Rough figures, taken from calculations and perturbed at random

crystal, space group, case, functional, remark, result
wurtzite GaN, -, one Be atom in place of a host Ga atom paired with substitutional Ge on the Ga site at nearest-neighbour distance, approximate HSE06, -, binding energy (Fermi level at the conduction band's bottom) 0.47 eV
hexagonal La2O3, -, carbon atom occupying an oxygen site, approximate HSE06, the host may rearrange around C_O(+2), energy of the +2/0 transition above the valence band top 2.83 eV
monoclinic ZrO2, -, N-on-O substitution directly beside a single Ga atom replacing Zr, approximate HSE06, -, transition level above valence band (+4/+3) 1.08 eV
InGaZnO4, P2/m, "S on interstitial sites with charge 0, ordered crystalline", approximate r2SCAN, -, kinetic barrier to long-range diffusion (along [0 1 0]) 0.94 eV
monoclinic HfO2, P21/c, N_i interstitial, approximate HSE06, N_i(-3) can rearrange into a lower defect; the host may rearrange around N_i(-3); N_i can rearrange into a lower defect, (-1/-3) level measured from the valence band maximum 4.22 eV
SiC, F-43m, "interstitial Mn atom in charge state +1, 3C", approximate HSE06, "At the highest saddle the closed shell isn't the lowest electronic state; If the spin changes on the way, to 4 unpaired electrons, the barrier in r2SCAN could be as low as 2.45 eV; If the spin changes on the way, to 4 unpaired electrons, the barrier in HSE06 could be as low as 2.24 eV; If the spin changes on the way, to 2 unpaired electrons, the barrier in r2SCAN in the smaller cell could be as low as 3.25 eV", migration energy (in all three dimensions) 4 eV
"In0.5Ga0.5As, with In and Ga in alternate (001) planes (the real alloy is mostly random)", -, Sn on the In sublattice with an extra H atom between lattice sites as its nearest neighbour, approximate HSE06, -, binding energy with pair and constituents neutral -0.36 eV
theta-Al2O3, -, Mg_Al-V_O complex, approximate HSE06, -, equilibrium binding energy at mid-gap 1.18 eV
rock-salt MgO, -, vacancy left by a missing O atom immediately neighbouring the Al_Mg substitutional defect, approximate HSE06, -, (+2/+1) level measured from the valence band maximum 3.84 eV
rhombohedral LaAlO3, -, nearest-neighbor pair of an oxygen vacancy and a vacancy on the aluminum site, approximate HSE06, the host may rearrange around v_Al–v_O(+1); the host may rearrange around v_Al(-1), binding energy (positive if they attract) (v_Al(-1) + v_O(+2) → v_Al–v_O(+1)) 2.04 eV
BeO, -, "Ar on interstitial sites in the 0 charge state, wurtzite", approximate r2SCAN, -, migration barrier (in all three dimensions) 1.33 eV
diamond cubic Si, -, C_Si-V_Si complex, approximate HSE06, -, charge-conserving binding energy for C_Si(0) + v_Si(+1) → C_Si–v_Si(+1) 0.61 eV
"SiGe, ordered as zinc blende (the real alloy is random)", -, tin in place of one germanium atom paired with a missing germanium atom, approximate HSE06, Sn_Ge–v_Ge(-1) can rearrange into a lower defect; Sn_Ge–v_Ge(-2) can rearrange into a lower defect, thermodynamic -1/-2 level above the valence band 0.9 eV
wurtzite AlN, -, nearest-neighbour pair of the N interstitial and Y at a site normally held by Al, approximate HSE06, -, binding energy (Fermi level at the valence band's top) 0.59 eV
"hafnon, HfSiO4", -, complex of F in place of one O atom and Y at a Hf site, approximate HSE06, the host may rearrange around F_O–Y_Hf(-2), transition level above valence band (0/-2) 5.57 eV
diamond, -, N on C's site next to interstitial H, approximate HSE06, -, transition level above valence band (+1/0) 0.61 eV
TiC, Fm-3m, "Pd migration by the vacancy mechanism, rock-salt, on Ti's site, paired with a vacancy of Ti", approximate r2SCAN, "The search reached its limit of time before it had tried every likely hop, so a lower path is likelier than usual; The C atoms round a vacancy of Ti can bond to each other in many ways, of which a search meets only some", migration barrier (in all three dimensions) 6.23 eV
zinc-blende GaAs, -, As_Ga-Be_Ga complex, approximate HSE06, -, complex binding energy for total charge -1 -0.12 eV
zinc-blende GaP, F-43m, V_Ga defect adjacent to a vacancy on the P sublattice, approximate HSE06, v_Ga can rearrange into a lower defect; v_P can rearrange into a lower defect, binding energy (positive if they attract) (Fermi level at the valence band's top) 2.11 eV
tetragonal SrTiO3, -, V_O-V_O pair, approximate HSE06, "sensitive to the host's soft mode; the perfect host can distort, which the reference lacks; v_O–v_O(+4) may not be converged", binding energy of the neutral pair 0 eV
β-Ga2O3, -, one Zn atom in place of a host Ga atom paired with one Hf atom in place of a host Ga atom at nearest-neighbour distance, approximate HSE06, -, binding energy for E_F pinned at the conduction band's bottom 0.43 eV
wurtzite ZnO, P63mc, F on O's site next to F on O's site, approximate HSE06, -, energy released by the reaction F_O(+1) + F_O(+1) → F_O–F_O(+2) -0.36 eV
2H-WS2, P63/mmc, N on S's site next to N on S's site, approximate HSE06, N_S–N_S(-2) has its parts in two layers, binding energy (Fermi level at the conduction band's bottom) -0.31 eV
BAs, F-43m, "Pt interstitial [0], zinc-blende", approximate HSE06, -, activation energy for migration (in all three dimensions) 1.58 eV